Within ML-r2SCAN meta-GGA, the amorphous Al2O3–Hf3Ti interface, interfacial oxygen 4.5 nm⁻² (remark: a learned potential made the glass) is found to have a work of separation with slabs frozen at the interface geometry of 2.96 J m⁻².
Within ML-r2SCAN meta-GGA, amorphous Hf49La47Ta4 oxide (remark: a learned potential made the glass) is found to have a zero-frequency dielectric constant of 22.2.
Within ML-r2SCAN meta-GGA, the (001) surface of Fr2RbHg2F7 (space group I4/mmm) is found to have a γ_surf of 0.18 J m⁻².
Within ML-HSE06 with spin–orbit coupling, the junction between InxGa1−xAs (x = 0.0625) and InxAl1−xP (x = 0.375) on a (001) AlP0.75Sb0.25 substrate (remark: this method failed a lab check) is found to have a conduction band offset (In0.375Al0.625P relative to In0.0625Ga0.9375As) of 0.11 eV.
Arsenic vacancy diffusion in As2Te3 (space group R-3m) (ion charge: 3, path: the easiest) was studied in ML-HSE06 on a learned potential's paths, where its E_m equals 1.10 eV.
Within ML-r²SCAN+U, with HSE06's ε∞, NiZnV4O12 (space group C2) is found to have a static ε_r of 9.0.
A dilute Si solute in Sn (space group R-3m) was studied in ML-r²SCAN+rVV10, where its heat of solution ΔH_sol from the pure element equals 0.93 eV.
Sn3Ge (001) (space group P-1) was studied in ML-r2SCAN meta-GGA, where its vacuum work function equals 4.39 eV.
Within ML-HSE06 with spin–orbit coupling, In0.375Ga0.625As/MgTe on InSb(110) (remark: this method failed a lab check) is found to have a valence band offset (In0.375Ga0.625As relative to MgTe) of 1.18 eV.
amorphous Sb44Si19Te30S7 was studied in ML-r²SCAN+D3 (remark: a learned potential made the glass), where its predicted E_gap (excl. tail states) equals 1.08 eV.
Ba2ZnN2(101) [I4/mmm] with a SrZrO3(010) [Pnma] overlayer, lattice match 2 was studied in ML-r²SCAN+rVV10 with HSE06 band edges, where its valence band offset (SrZrO3 relative to Ba2ZnN2) equals -1.94 eV.
La9Al2Pd3W (space group Pmna) was studied in ML-r2SCAN meta-GGA, where its bulk resistivity at room temperature equals 275 μΩ cm.